Machine-learning estimates, not calculations

formula, space group, system, functional, remark, result
rutile SnO2, -, F on O's site next to interstitial Cu, ML-HSE06, -, defect-pair binding energy for F_O(+1) + Cu_i(+2) → F_O–Cu_i(+3) -0.71 eV
zinc-blende ZnSe, -, In substituting for Zn paired with a Na atom occupying a Zn site, ML-predicted HSE06, -, binding energy of the complex formed via In_Zn(+1) + Na_Zn(-1) → In_Zn–Na_Zn(0) 0.39 eV
alpha-quartz SiO2, P3221, nearest-neighbor pair of Zr in place of one Si atom and P at an O site, ML-estimated HSE06, -, complex binding energy for total charge +2 1.81 eV
HfSiO4, I41/amd, C on the Hf sublattice and a single C interstitial on neighbouring sites, surrogate HSE06, shallow levels aren't counted, +1/0 transition level relative to the CBM (downward) 3.76 eV
monoclinic HfO2, P21/c, first-neighbour pair formed by Si substituting for Hf and one P atom in place of a host O atom, ML-estimated HSE06, -, binding energy of the -3 complex 0.36 eV
SiC, P63mc, "Hf migration by the interstitial mechanism, 4H, charge +2", ML-predicted HSE06, -, rate-limiting migration barrier 2.31 eV
HfZrO4, Pc, "nearest-neighbour configuration of Ga on the Zr sublattice and one Lu atom in place of a host Hf atom, an ordered alloy", surrogate HSE06, shallow levels aren't counted, +2/+1 charge-state transition energy above the VBM 0.42 eV
β-Ga2O3, -, complex of a Na_Ga substitution and a Sc atom occupying a Ga site, ML-HSE06, shallow levels aren't counted, ε(+1/0) − E_V 0.6 eV
c-In2O3, -, interstitial manganese beside carbon in place of one oxygen atom, estimated HSE06, -, fixed-charge binding energy (q = +2) 0.97 eV
MgO, -, "Cu(i) carrying total charge 0, rock-salt", estimated r2SCAN, -, kinetic barrier to long-range diffusion 0.3 eV
"crystalline InGaZnO4, with Ga and Zn ordered in rows", -, La_Ga-Sc_In complex, ML-HSE06, -, E_B (neutral) 0.11 eV
silicon, -, nearest-neighbor pair of strontium replacing a silicon atom and an Au_Si substitution, surrogate HSE06, shallow levels aren't counted, 0/-1 ionization level above the VBM 0.67 eV
beta-Si3N4, -, B_Si-C_i pair, ML-predicted HSE06, -, energy gain upon B_Si(-1) + C_i(-1) → B_Si–C_i(-2) 0.1 eV
h-BN, P63/mmc, Zr on B's site next to interstitial H, surrogate HSE06, shallow levels aren't counted, thermodynamic charge transition level (+2/0) from the valence band 1.65 eV
wurtzite GaN, -, F on N's site next to interstitial Co, ML-predicted HSE06, -, binding energy (positive if they attract) (F_N(+2) + Co_i(+1) → F_N–Co_i(+3)) -1.02 eV
wurtzite AlN, P63mc, I on N's site next to Zn on Al's site, ML-HSE06, -, binding energy (positive if they attract) (between neutral defects) 4.77 eV